Machine-learning estimates, not calculations

## tetragonal calcium hydride iodide (001) deposited on orthorhombic germanium selenide (001)
estimated r2SCAN+rVV10 results
interface separation energy: 0.15 J/m²

## cubic silicon(111) deposited on cubic zinc sulfide (111)A
estimated r2SCAN+rVV10 results
interface separation energy: 1.47 J/m²

## bct indium(101) deposited on hexagonal dihafnium sulfide (0001)
estimated r2SCAN+rVV10 results
interface separation energy: 3.03 J/m²

## cubic potassium zinc fluoride (100) deposited on NaCl-type sodium iodide (100)
estimated r2SCAN+rVV10 results
interface separation energy: 0.45 J/m²

## titanium disilicide (021) (Cmcm) deposited on cubic SrPd₂(110)
estimated r2SCAN+rVV10 results
interface separation energy: 3.16 J/m²

## P6/mmm SrAg5(0001) on P6422 TaSi2(0001)
estimated r2SCAN+rVV10 results
interface separation energy: 2.29 J/m²

## hexagonal LaCu₂(0001) deposited on rhombohedral SnSb₂Te₄(0001)
estimated r2SCAN+rVV10 results
remark: this method failed a lab check: work of separation
interface separation energy: 1.75 J/m²

## monoclinic CuAl(001) deposited on cubic iron rhodium (110)
estimated r2SCAN+rVV10 results
interface separation energy: 3.14 J/m²

## cubic strontium titanate (110) deposited on cubic lanthanum nitride (100)
estimated r2SCAN+rVV10 results
interface separation energy: 0.9 J/m²

## marcasite-type nickel diantimonide (101) deposited on rhombohedral rubidium iodate (112̄0)
estimated r2SCAN+rVV10 results
remark: this method failed a lab check: work of separation
interface separation energy: 0.37 J/m²

## silicon carbide (110) (F4̄3m) deposited on cubic barium magnesium tungstate (110)
estimated r2SCAN+rVV10 results
interface separation energy: 1.62 J/m²

## CsCl-type YbPd(110) deposited on hexagonal ruthenium(101̄1)
estimated r2SCAN+rVV10 results
interface separation energy: 3.38 J/m²

## monoclinic tantalum diarsenide (201̄) deposited on orthorhombic vanadium monoboride (111)
estimated r2SCAN+rVV10 results
interface separation energy: 2.69 J/m²

## hexagonal Pd₂Ge(112̄1) deposited on trigonal barium antimonate (101̄1)
estimated r2SCAN+rVV10 results
remark: this method failed a lab check: work of separation
interface separation energy: 1.17 J/m²

## strontium(111) in contact with N-terminated Ti₃AlN(001)
estimated r2SCAN+rVV10 results
remark: this method has passed no lab check, and failed one on pairs that react
work of interfacial separation per unit area: 1.27 J/m²

## Cd(0001) on YF3(111) (β-YF3 structure)
estimated r2SCAN+rVV10 results
remark: this method failed a lab check: a work of adhesion's change between two substrates
work of interfacial separation per unit area: 0.37 J/m²